Estimated by a model fitted to DFT

| Formula | Space group | Case | Functional | Remark | Result |
|---|---|---|---|---|---|
| 4H-SiC | P63mc | O on C's site next to Sc on Si's site | surrogate HSE06 | shallow levels aren't counted | donor level (+1/0) above Ev 2.52 eV |
| hexagonal GaN | - | defect pair of a lithium substitutional on gallium and a silver substitutional on gallium (Li_Ga–Ag_Ga) | ML-HSE06 | shallow levels aren't counted | triple acceptor level (-2/-3) above Ev 1.85 eV |
| c-BN | - | defect pair of a silicon substitutional on boron and a carbon substitutional on nitrogen (Si_B–C_N) | ML-estimated HSE06 | shallow levels aren't counted | donor level (+1/0) above Ev 0.26 eV |
| hexagonal La2O3 | P-3m1, No. 164 | defect pair of a cobalt interstitial defect and a tungsten substitutional on lanthanum (Co_i–W_La) | ML-predicted HSE06 | shallow levels aren't counted | transition level (+4/+3) above Ev 2.59 eV |
| InGaZnO4 (indium gallium zinc oxide) | P2/m, No. 10 | defect pair of a vacancy on the indium sublattice and a beryllium substitutional on gallium (V_In–Be_Ga), modeled as an ordered alloy | ML-HSE06 | shallow levels aren't counted | transition level (-1/-3) above Ev 1.64 eV |
| α-Al2O3 | - | defect pair of a silicon substitutional on aluminum and a boron substitutional on aluminum (Si_Al–B_Al) | estimated HSE06 | shallow levels aren't counted | double donor level (+2/+1) above Ev 0.5 eV |
| o-HfO2 | Pca2_1, No. 29 | defect pair of a titanium substitutional on hafnium and a sulfur substitutional on oxygen (Ti_Hf–S_O) | surrogate HSE06 | shallow levels aren't counted | transition level (+4/+2) above Ev 1.67 eV |
| zinc-blende SiGe | F-43m | As on Ge's site next to a vacancy of Ge, an ordered alloy | ML-predicted HSE06 | shallow levels aren't counted | double acceptor level (-1/-2) above Ev 0.89 eV |
| monoclinic ZrO2 | P21/c | Mg on Zr's site next to Mn on Zr's site | surrogate HSE06 | shallow levels aren't counted | double donor level (+2/+1) above Ev 0.47 eV |
| wurtzite AlN | P63mc | Fe on Al's site next to Si on N's site | ML-predicted HSE06 | shallow levels aren't counted | transition level (+4/+3) above Ev 0.46 eV |
| Si2N2O | Cmc21 | Ag on Si's site next to Nb on Si's site | ML-predicted HSE06 | shallow levels aren't counted | transition level (-3/-4) above Ev 5.99 eV |
| α-quartz SiO2 | P3_221, No. 154 | defect pair of an iron interstitial defect and a fluorine interstitial defect (Fe_i–F_i) | ML-predicted HSE06 | shallow levels aren't counted | acceptor level (0/-1) above Ev 5.52 eV |
| beta-Ga2O3 | - | defect pair of a molybdenum substitutional on gallium and a hafnium substitutional on gallium (Mo_Ga–Hf_Ga) | ML-HSE06 | shallow levels aren't counted | triple donor level (+3/+2) above Ev 1.69 eV |
| C | Fd-3m | Sb on C's site next to interstitial Fe | ML-predicted HSE06 | shallow levels aren't counted | double donor level (+2/+1) above Ev 2.36 eV |
| zircon-type HfSiO4 | - | defect pair of antisite silicon on the hafnium sublattice and an indium substitutional on silicon (Si_Hf–In_Si) | ML-predicted HSE06 | shallow levels aren't counted | double donor level (+2/+1) above Ev 0.27 eV |
| B1 MgO | - | defect pair of a hafnium substitutional on magnesium and a boron substitutional on magnesium (Hf_Mg–B_Mg) | estimated HSE06 | shallow levels aren't counted | double donor level (+2/+1) above Ev 4.79 eV |
| diamond cubic Si | - | defect pair of fluorine at a substitutional site and gold at a substitutional site (F_Si–Au_Si) | ML-estimated HSE06 | shallow levels aren't counted | acceptor level (0/-1) above Ev 0.9 eV |
| 2H-WSe2 | - | defect pair of a sodium substitutional on tungsten and a lutetium substitutional on tungsten (Na_W–Lu_W) | estimated HSE06 | shallow levels aren't counted | double acceptor level (-1/-2) above Ev 0.77 eV |
| HfZrO4 (hafnium zirconium oxide) | Pc, No. 7 | defect pair of a tungsten substitutional on hafnium and a potassium substitutional on hafnium (W_Hf–K_Hf), modeled as an ordered alloy | surrogate HSE06 | shallow levels aren't counted | double acceptor level (-1/-2) above Ev 3.66 eV |